Surrogate-model predictions

formula & functional & remark & work of separation [J/m²] \\
\hline
hexagonal hafnium diboride (0001)/scheelite calcium tungstate (101) interface & surrogate r2SCAN+rVV10 & this method failed a lab check: work of separation & 1.65 \\
Pnma Ru2Si(001) on R-3m Ba3Nb2O8(0001) & surrogate r2SCAN+rVV10 & this method failed a lab check: work of separation & 0.74 \\
hexagonal scandium diboride (10$\bar{1}$1)/orthorhombic dicobalt silicide (001) interface & surrogate r2SCAN+rVV10 & - & 3.64 \\
fluorite-type nickel disilicide (110)/tetragonal bismuth oxyfluoride (001) interface & surrogate r2SCAN+rVV10 & this method failed a lab check: work of separation & 0.39 \\